Rough figures, taken from calculations and perturbed at random

crystal  symmetry  case  method  pair binding energy (Ti_Hf[2-] + Liᵢ[1+] -> (Ti_Hf–Liᵢ)[1-], energy released on pairing) [eV]
monoclinic HfO2  P21/c  Ti on Hf's site next to interstitial Li  approximate HSE06  1.4